YRh2(111) (Fd-3m)/Na2PtO2(001) (Immm) by ML-r2SCAN+rVV10 (remark: this method failed a lab check) => separation work 1.82 J m⁻²
Ga2O3(01-12) (R-3c)/BaSrTi2O6(100) (I4mm) [perovskite (110)] by ML-r2SCAN+rVV10 (remark: this method failed a lab check) => separation work 1.87 J m⁻²
Pmc21 ScAlN2(110) [wurtzite (10-10)] on Fm-3m Mg2Si(110) by ML-r2SCAN+rVV10 (remark: this method failed a lab check) => separation work 1.40 J m⁻²
BiGaO3(001) (Pcca)/CdSe(11-20) (P6_3mc) by ML-r2SCAN+rVV10 (remark: this method failed a lab check) => separation work 0.59 J m⁻²
Sn(110) (I4_1/amd)/SnTe(110) (Fm-3m) by ML-r2SCAN+rVV10 (remark: this method failed a lab check) => separation work 0.68 J m⁻²
P42/mnm RuO2(100) on P4/mmm MnAl(201), fit 4 by ML-r2SCAN+rVV10 (remark: this method failed a lab check) => separation work 3.97 J m⁻²
Fm-3m Au(100) on I4/mcm SrS2(112) by ML-r2SCAN+rVV10 (remark: this method failed a lab check) => separation work 1.12 J m⁻²
TiAl3(001) (I4/mmm)/Sb2S3(100) (Pnma) by ML-r2SCAN+rVV10 (remark: this method failed a lab check) => separation work 2.19 J m⁻²
InI(010) (Cmcm)/BaTe2(112) (I4/mcm) by ML-r2SCAN+rVV10 (remark: this method failed a lab check) => separation work 0.46 J m⁻²
Ta(100) (Im-3m)/Sb2S3(100) (Pnma) by ML-r2SCAN+rVV10 (remark: this method failed a lab check) => separation work 3.64 J m⁻²
Ti2AlC(0001) (P6_3/mmc)/Cu(100) (Fm-3m), lattice match 4 by ML-r2SCAN+rVV10 (remark: this method failed a lab check) => separation work 4.21 J m⁻²
YZn(110) (Pm-3m)/Mo5Si3(100) (I4/mcm) by ML-r2SCAN+rVV10 (remark: this method failed a lab check) => separation work 3.19 J m⁻²
P3121 AlPO4(0001) on P42/mnm SnO2(100) by ML-r2SCAN+rVV10 (remark: this method failed a lab check) => separation work 1.33 J m⁻²
Fm-3m Ni(110) on Pnma Mg2SiO4(010) by ML-r2SCAN+rVV10 (remark: this method failed a lab check) => separation work 1.58 J m⁻²
Pnnm FeAs2(010) on I4/mmm Na4OI2(001) by ML-r2SCAN+rVV10 (remark: this method failed a lab check) => separation work 0.26 J m⁻²
Fm-3m Na2S(110) on R-3c InBO3(10-14) by ML-r2SCAN+rVV10 (remark: this method failed a lab check) => separation work 0.99 J m⁻²